Rough figures, taken from calculations and perturbed at random.

For MgS0.3125Te0.6875/ZnTe on ZnTe(001), the approximate HSE06 + spin-orbit coupling barrier height for holes going from MgS₀.₃₁₂₅Te₀.₆₈₇₅ to ZnTe is about -0.70 eV.
For the energy of the highest-lying transition state in which the impurity atom moves of vacancy-assisted diffusion of substitutional chlorine on oxygen sites in bixbyite O₃Y₂ (Ia-3, q=+1) (remark: At the highest saddle the closed shell isn't the lowest electronic state; If the spin changes on the way, to 2 unpaired electrons, the barrier in r2SCAN could be as low as 2.29 eV), approximate r2SCAN yields 2.10 eV.
In approximate r²SCAN+rVV10, the separation work associated with IrO₂(110) on ThOS(001) (remark: this method failed a lab check: work of separation) is about 0.7 J m⁻².
The approximate r²SCAN (Ansatz, on a learned potential's structure, mesh ang: 32) data give the ΔE_seg per defect for the W Σ17(530) grain boundary (structure II) co-doped with interstitial B (site 1) and interstitial C (site 2) as -3.38 eV.
The predicted metastable E(3-/4-) - E_VBM for a V_O center in wurtzite BeO (remark: some electrons of v_O(-4) may be the host's own; v_O(-4) has rearranged away from the named sites; v_O(-4) may not be converged; the host may rearrange around v_O(-4)), using approximate r2SCAN, is 7.87 eV.
The short answer is that the approximate HSE06 binding energy E_b (As_N¹⁺ + B_Ga¹⁺ + 2 h⁺ ⇌ (As_N-B_Ga)⁴⁺, isolated defects minus complex) for the As_N-B_Ga associate in hexagonal GaN (remark: As_N–B_Ga(+4) may not be converged) is 2.37 eV.
For RbAlF₄(100)/NdNbO₄(110) (remark: 4f levels left out), the barrier height for electrons going from NdNbO₄ to RbAlF₄ at the approximate r²SCAN+rVV10 with HSE06 band edges level of theory is about 0.77 eV.
Q: What is the approximate r2SCAN free energy of solute segregation to grain boundaries for silver containing dissolved gallium at 900 kelvin? A: about -0.6 eV.
System: S in place of Ge or Si at the interface of Si0.5Ge0.5 on Ge(001) (1.55×10¹⁴ per cm²) (remark: the alloy is an ordered stand-in); functional: approximate HSE06; energy with respect to the main interfacial site when replacing germanium in the first atomic layer of Si₀.₅Ge₀.₅: 0.00 eV.
Next is PtS2 on WSSe (remark: this method failed a lab check: barrier for holes), where approximate r²SCAN+rVV10 with HSE06 band edges puts the barrier height for holes going from WSSe to PtS₂ at 2.1 eV.
The approximate r²SCAN+rVV10 with HSE06 band edges data give the barrier height for electrons going from GaS to ZnPS₃ for a ZnPS₃/GaS heterobilayer as about 0.36 eV.
The E(1+/0) - E_VBM for the Mg_Hf-Sr_Hf associate in HfO₄Zr (Pc, modeled as an ordered alloy) (remark: the host may rearrange around Mg_Hf–Sr_Hf(+1)), according to approximate r2SCAN, is about 0.0 eV.
The table lists the approximate r²SCAN with HSE06 band edges E_c − E_F at the interface for PdCoO2 on AlP(110) (remark: this method failed a lab check: a barrier's change between two contacts on one III–V crystal; this method failed a lab check: a barrier's change between two nitrides or other such compounds on Si or Ge) as about 0.79 eV.
If approximate r2SCAN is used for O incorporated on the As sublattice at the In₀.₅Al₀.₅As-on-In₀.₅Ga₀.₅As(001) interface (1.44×10¹⁴ cm⁻²), the resulting partition energy E_part (in In₀.₅Al₀.₅As − in In₀.₅Ga₀.₅As) is about -0.98 eV.
